Estimates, from a fitted model

For each compound: ML-estimated volume per atom [Å³]; ML-estimated volume modulus [gigapascals]
MgS2: 18.75, 68
Ag2FeH8Se2O12: 10.98, 38.4
KGdCoSe3: 26.9, 29.0
HfO6N6 [Pbcm]: 14.78, 18.7
Na2MnFeF7: 13.10, 55
LiBaGe2F11 [I4/m]: 13.23, 34.0
orthorhombic HgN4F2O6 [#62]: 14.28, 13.4
TiV9Rh2S16: 16.61, 92
BaGd2Ti3O10: 12.64, 140
Li7Br3S2: 18.76, 30.1
Dy0.03VBi0.97O4: 13.75, 85
LiSrPO4: 12.35, 73
MnTeO3: 14.67, 58
FeSeS2N2Cl5: 24.5, 11.6
NaMn3H6N2O14: 9.98, 38.6
Pd2SbSi2: 16.95, 115